Estimates, from a fitted model

Columns: ML-estimated thermal conductivity [W/(m K)]; ML-estimated mean atomic volume [Å³]; ML-estimated compression modulus [GPa]
Ca0.92Mg0.08CO3: 2.41 11.7 75
diiron trisulfide (space group C2/m, no. 12): 5.0 15.8 56
O7Pr2Ti2: 1.76 12.4 169
Fe3Sr4Na3CsF21: 1.72 15.0 46.8
NbPr3O7: 0.93 14.5 120
Te0.44S0.56: 1.55 27 15.8
Y6B10SbRhO28: 3.73 11.1 140
SnAg2SrSe4: 0.494 27 36.7
Sr3SiF10: 1.42 14.2 62
Zn0.42Hg0.42Be0.04Mg0.12Se: 0.70 25 56
lithium metathiogermanate: 4.23 20 37.3
PbRb4Cl6: 0.473 34 14.1
BiGaTe3 (space group R-3, no. 148): 0.75 32 31.1
Mg2Ge0.79Si0.21: 3.90 22 54
FeGaEu: 4.82 21 56
Sc0.19Dy1.81Si2O7 (space group C2/m, no. 12): 3.86 12.8 160
NaSiRhS4: 2.23 21 40.5
B0.5PN0.5: 31.0 13.0 82
PrHf3Ta3N10: 3.40 12.1 237
CsBiMo2O8: 1.12 17.3 35.3
Tm4Ge2S3O7: 2.30 14.6 121
Nd2Ge2O7: 2.21 13.3 133
Dy2Hf2S7: 1.03 21 85
GdSr4B3O10: 1.53 13.6 91